These calculated values have been blurred a little, so none is exact.

[approximate HSE06] The migration barrier (within the (0 0 1) plane) for vacancy-assisted diffusion of substitutional Cl on O sites in corundum aluminum oxide (singly positive) (remark: At the highest saddle the closed shell isn't the lowest electronic state) is 5.26 eV.
Using approximate HSE06, we find that the migration barrier (in all three dimensions) for Cu hopping between interstitial positions in monoclinic zirconium dioxide (doubly positive, unpaired electrons: 1) is 3.21 eV.
Note that the approximate r2SCAN migration barrier (within the (0 1 -1) plane) for Si migration by the vacancy mechanism in ZrO2 (P21/c, monoclinic, on Zr's site, paired with a vacancy of Zr, charge -4) is about 4.3 eV.
The migration barrier (in all three dimensions) obtained with approximate r2SCAN for Fe hopping between interstitial positions in zinc-blende gallium arsenide (singly positive, unpaired electrons: 3) (remark: The search reached its limit of time before it had tried every likely hop, so a lower path is likelier than usual) is 0.51 eV.
At the approximate HSE06 level, the migration barrier (in all three dimensions) for N migration by the interstitial mechanism in In2O3 (Ia-3, bixbyite, charge +3) is 1.6 eV.
We report the approximate r2SCAN migration barrier (in all three dimensions) for Ta hopping between interstitial positions in zinc-blende aluminum arsenide (doubly positive, unpaired electrons: 3) (remark: If the spin changes on the way, to 1 unpaired electrons, the barrier in r2SCAN could be as low as 2.27 eV; If the spin changes on the way, to 1 unpaired electrons, the barrier in HSE06 could be as low as 2.34 eV) as 2.43 eV.
For C hopping between interstitial positions in zinc-blende ZnSe (doubly positive), we find the approximate HSE06 migration barrier (in all three dimensions) to be 0.59 eV.
Density functional theory with approximate HSE06 puts the migration barrier (within the (0 0 1) plane) for Mg migration by the vacancy mechanism in Al2O3 (R-3c, corundum, on Al's site, paired with a vacancy of Al, charge -4) (remark: 1 of the search's elastic bands or relaxations gave no result, which could hide a lower path; The guest and the vacancy have formal charges of one sign, so they may repel, and be kept together only by the definition) at about 2.27 eV.
The approximate r2SCAN result for the migration barrier (in all three dimensions) of La migration by the interstitial mechanism in GaSb (F-43m, zinc-blende, charge +3) is about 1.99 eV.
For Ge hopping between interstitial positions in monoclinic zirconium dioxide (net charge +4), we find the approximate r2SCAN migration barrier (within the (1 0 0) plane) to be about 2.55 eV.
